compound, symmetry, case, method, remark, result
SrMg(CO3)2, R-3, "Fe on Mg's site, in the growth that favours it most", ML-r²SCAN with HSE06 band edges, further charges may be stable, midgap formation energy 0.4 eV
Sr3Y2As4, C2/c, "arsenic self-interstitial (As_i), in the growth regime where the defect forms most readily", ML-r²SCAN+rVV10 with HSE06 band edges, further charges may be stable, midgap formation energy 1.1 eV
Ga2GeTe, I-42d, "nickel incorporated on the germanium sublattice (Ni_Ge), in the growth regime where the defect forms most readily", ML-r²SCAN+rVV10 with HSE06 band edges, further charges may be stable, midgap formation energy 1.6 eV
orthoenstatite-type magnesium metagermanate, -, "chromium incorporated on the germanium sublattice (Cr_Ge), in the growth regime where the defect forms most readily", ML-r²SCAN with HSE06 band edges, further charges may be stable, midgap formation energy 0.8 eV
Ba2AgSb, Fm-3m, "sulfur incorporated on the antimony sublattice (S_Sb), in the growth regime where the defect forms most readily", ML-r²SCAN+rVV10 with HSE06 band edges, further charges may be stable, midgap formation energy 1.3 eV
Mg2CdTe3, Cc, "tellurium vacancy defect (v_Te), in the growth regime where the defect forms most readily", ML-r²SCAN+rVV10 with HSE06 band edges, further charges may be stable, midgap formation energy 2.2 eV
Ba2Mn2O5, I41/amd, "chromium incorporated on the barium sublattice (Cr_Ba), in the growth regime where the defect forms most readily", ML-r²SCAN with HSE06 band edges, further charges may be stable, midgap formation energy 2.4 eV
Li5AlO4, Pbca, "Eu on Li's site, in the growth that favours it most", ML-r²SCAN with HSE06 band edges, further charges may be stable, midgap formation energy 1.2 eV
Ac2HfP2N6, R-3m, "N on Hf's site, in the growth that favours it most", ML-r²SCAN with HSE06 band edges, further charges may be stable, midgap formation energy 6.6 eV
Mg2HgCdSe4, I-42m, "sodium incorporated on the magnesium sublattice (Na_Mg), in the growth regime where the defect forms most readily", ML-r²SCAN+rVV10 with HSE06 band edges, further charges may be stable, midgap formation energy 0.8 eV
yttrium oxytelluride (Y2O2Te), I4/mmm, "fluorine incorporated on the oxygen sublattice (F_O), in the growth regime where the defect forms most readily", ML-r²SCAN with HSE06 band edges, further charges may be stable, midgap formation energy -0.9 eV
BaSr3F8, Pm-3m, "yttrium incorporated on the strontium sublattice (Y_Sr), in the growth regime where the defect forms most readily", ML-r²SCAN with HSE06 band edges, further charges may be stable, midgap formation energy -2.6 eV
CaVAgSeO6, C2/c, "vanadium self-interstitial, in the growth regime where the defect forms most readily", ML-r²SCAN with HSE06 band edges, further charges may be stable, midgap formation energy 4.6 eV
silver aluminate (AgAlO2), R-3m, cobalt incorporated on the aluminum sublattice (Co_Al), "an ML model of the study of a defect (r²SCAN+rVV10, against HSE06's band edges)", further charges may be stable, "defect formation energy E_f (E_F at midgap, most favorable chemical potentials) 0.8 eV"
RbMgSe4, P212121, "As on Se's site, in the growth that favours it most", ML-r²SCAN+rVV10 with HSE06 band edges, further charges may be stable, midgap formation energy 1.1 eV
AgMgGaSe3, Cm, "cobalt incorporated on the magnesium sublattice (Co_Mg), in the growth regime where the defect forms most readily", ML-r²SCAN+rVV10 with HSE06 band edges, further charges may be stable, midgap formation energy 0.2 eV
Ag2CdGeS4, Pna21, nickel incorporated on the germanium sublattice (Ni_Ge), "an ML model of the study of a defect (r²SCAN, against HSE06's band edges)", further charges may be stable, "defect formation energy E_f (E_F at midgap, most favorable chemical potentials) 1.4 eV"
Tb2Zr2O5S2, I4/mmm, "terbium vacancy defect (v_Tb), in the growth regime where the defect forms most readily", ML-r²SCAN with HSE06 band edges, further charges may be stable, midgap formation energy 2.0 eV
Ca2Mg2GeSi, P4mm, "lithium incorporated on the magnesium sublattice (Li_Mg), in the growth regime where the defect forms most readily", ML-r²SCAN with HSE06 band edges, further charges may be stable, midgap formation energy -0.1 eV
LiCuAl2S4, Pmn21, "S vacancy, in the growth that favours it most", ML-r²SCAN with HSE06 band edges, further charges may be stable, midgap formation energy 2.4 eV
calcium pyrovanadate (Ca2V2O7), C2/m, "oxygen self-interstitial (O_i), in the growth regime where the defect forms most readily", ML-r²SCAN with HSE06 band edges, further charges may be stable, midgap formation energy 2.0 eV
Al4In3Co2Ge3Se11, P-1, "arsenic incorporated on the selenium sublattice (As_Se), in the growth regime where the defect forms most readily", ML-r²SCAN+rVV10 with HSE06 band edges, further charges may be stable, midgap formation energy 0.6 eV
C4H8N10O2, P-1, "Li on N's site, in the growth that favours it most", ML-r²SCAN with HSE06 band edges, further charges may be stable, midgap formation energy 2.2 eV
SbNF2, Cmc21, "fluorine vacancy defect (v_F), in the growth regime where the defect forms most readily", ML-r²SCAN+rVV10 with HSE06 band edges, further charges may be stable, midgap formation energy 0.8 eV